Machine-learning estimates for real and hypothetical materials (not simulated directly):

GaN channel with a B₀.₅Ga₀.₅O₀.₉₁N₀.₃₉ dielectric
functional: ML-r2SCAN with hybrid band edges
remark: a learned potential made the glass; this method failed a lab check
electron barrier height: 2.1 eV

Hf₂RhIrAs₂ in Pm, #6, C on the As site (CAs), at the defect's most favorable μ limit
functional: ML-r2SCAN with HSE06 band edges
remark: further charges may be stable
formation energy with the Fermi level at midgap: 5.1 eV

Bi3W8 in R-3
functional: ML-r2SCAN
K0: 81 GPa

amorphous SiO₂/HfO₂ interface modified by an oxide layer of 50 at.% Ga and 50 at.% V on a cation basis
functional: ML-r2SCAN
remark: a learned potential made the glass; this method failed a lab check; the HfO2 is largely crystalline
Vt shift: -0.02 V